At the ML-r2SCAN level, Ti3Tl on amorphous HfO2 with 2 O/nm² between them (remark: a learned potential made the glass; this method failed a lab check) shows an effective metal work function of 3.68 eV.

According to ML-r2SCAN+D3, a-Sb–Te–S (48 at.% Sb, 15 at.% Te and 37 at.% S) (remark: a learned potential made the glass) has a predicted Eg excluding tail states of 1.30 eV.

At the ML-r2SCAN+rVV10 level, amorphous Ge22Te78 (remark: a learned potential made the glass) shows a mass density (ρ) of 5.43 g/cc.

According to ML-r2SCAN+rVV10 with HSE06 band edges, trigonal MgBr2(0001)/tetragonal Bi2O2Se(112) has a hole barrier from MgBr2 into Bi2O2Se of -2.76 eV.